Estimates, from a fitted model

# ML-estimated band gap E_g [eV]; ML-estimated static dielectric constant; ML-estimated atomic volume [Å³]; ML-estimated formation enthalpy [eV/at.]
Al₀.₄₁In₀.₀₁₈C₀.₀₁₂Ga₀.₅₆N: 4.2 9.9 11.12 -1.07
Sr3Si0.63Ge0.37O: 0.77 24.8 25.8 -1.52
ScTi₂Br₁₁: 2.3 7.0 33.0 -1.48
SiS₁.₃O₀.₇ (Ibam, No. 72): 4.8 5.1 21.4 -1.60
K₂CdGeS₄ (I4̄2m, No. 121): 3.3 8.5 24.7 -1.04
SrIn₂Sn₂S₆: 1.6 30.6 23.9 -0.93
BiOBr₀.₉I₀.₁: 2.3 43.3 21.3 -1.16
Ti₂TeS₃: 0.25 39.8 21.1 -1.29
Cs₂Se: 3.3 7.3 44.1 -1.32
BaFeS₃O₈: 3.1 8.0 14.49 -1.83
RbBi₃O₅: 2.7 21.7 19.03 -1.37
Zr₀.₃Ti₀.₇O₂: 3.5 44.5 10.85 -3.41
GdTl2P2S7: 2.7 14.3 24.8 -0.85
Ba₁.₉₈Co₀.₀₂GeP₂: 0.9 18.6 29.3 -0.99
FeB₂ClO₄: 2.5 7.5 12.28 -2.14
Ba₃Gd₁.₉₂La₀.₀₈P₄S₁₆: 3.5 10.8 24.8 -1.42
In0.98Ga1.02MgSe4: 2.6 9.3 26.5 -0.92
P0.0041Si0.0639Ge0.916Ga0.016: 0.70 16.6 22.5 0.00
MgAlSbS: 1.9 10.0 25.7 -0.86
Zn₂Bi₂S₅: 1.5 34.6 23.0 -0.56
Mn0.1Zn0.9TeSb0.01: 2.2 10.8 28.3 -0.56
Nd2Hf1.92Sb0.08O7: 4.9 23.6 13.74 -3.81
Rb₀.₂₅Cs₀.₇₅O₂: 2.0 6.3 23.7 -0.97
Cd0.3Mg0.7SF0.06: 3.7 7.9 22.4 -1.45
Sr₂CaSi₂O₇: 6.9 9.5 14.13 -3.41
Bi₂Te₁.₃₄S₁.₆₆: 0.27 85 29.3 -0.25
Gd₃TeO₆Cl₃: 3.8 13.6 16.58 -2.82
Ta₂GdO₄Br: 1.5 15.2 14.99 -2.80
Tl₀.₈₈Ag₀.₁In₀.₉Al₀.₁Te₂: 0.9 31.0 32.3 -0.39
BaCeNaS₃: 2.5 12.9 27.1 -2.21
CsTl₀.₀₄Au₀.₉₆Br₃ (I4/mmm, No. 139): 1.5 12.5 35.0 -0.99
GaAs0.2N0.8: 1.9 11.2 13.29 -0.53